{"compound": "FrAuBr3", "space_group": "I4/mmm, tetragonal", "method": "ML-r2SCAN+rVV10", "valence-band hole effective mass [m₀]": 0.18}
{"compound": "Ti(0001) on a ZnGa2O4(001) substrate", "method": "ML-r2SCAN+rVV10", "remark": "this method failed a lab check", "interface separation energy [J/m²]": 3.3}
{"compound": "Au3Ge2Si4", "space_group": "C2/c, monoclinic", "method": "ML-r²SCAN", "bulk modulus [GPa]": 97}
{"compound": "K2InAsS", "space_group": "Pbam, orthorhombic", "method": "ML-HSE06+D3", "estimated Eg [eV]": 1.7}
{"compound": "YPt3Si", "space_group": "P4mm, tetragonal", "method": "ML-r²SCAN", "shear modulus [GPa]": 67}
{"compound": "amorphous Ga12Si5Ge83", "method": "ML-r2SCAN+rVV10", "remark": "a learned potential made the glass", "tensile modulus [GPa]": 83}
{"compound": "Ag2MnAlO6", "space_group": "P21/c, monoclinic", "method": "ML-HSE", "estimated Eg [eV]": 0.3}
{"compound": "CaY2O4", "space_group": "Cmcm, orthorhombic", "system": "Y_Ca", "method": "ML-r2SCAN with HSE06 band edges", "remark": "further charges may be stable", "(1+/0) thermodynamic transition level above the valence band edge [eV]": 4.6}
{"compound": "crystalline NbRe/amorphous Al2O3 stack", "method": "ML-r²SCAN", "remark": "a learned potential made the glass", "work per unit area to separate the interface without relaxation [J/m²]": 2.9}
{"compound": "film of BaHCl(001) (P4/nmm) on AlInP2(112) (P-4m2) [zincblende (110)]", "method": "ML-r2SCAN+rVV10 with HSE06 band edges", "VBM of BaHCl relative to AlInP2 [eV]": -1.3}
{"compound": "Fe5O3(PO4)3", "space_group": "C2, monoclinic", "method": "ML-r²SCAN", "remark": "without LO-TO splitting", "top zone-centre optical mode [cm-1]": 1139}
{"compound": "Gd2Ir", "space_group": "P-43m", "method": "ML-r²SCAN", "shear modulus [GPa]": 20}
{"compound": "MgCr2TeS3", "space_group": "Fd-3m, cubic", "method": "ML-r2SCAN+rVV10", "heat of formation [eV per atom]": -1.1}
{"compound": "a-Al27.6Hf8.5Sr2.7O61.2", "method": "ML-r²SCAN", "remark": "a learned potential made the glass", "εs": 11}
{"compound": "a-Si26.1Al6.8Sc4.9O47.3N14.9", "method": "ML-HSE", "remark": "a learned potential made the glass", "estimated band gap including tail states [eV]": 4.5}
{"compound": "a-Ta19.2Sn4.7Al4.1Ga3.5O68.6", "method": "ML-r2SCAN+rVV10", "remark": "a learned potential made the glass", "formation energy per atom [eV per atom]": -2.8}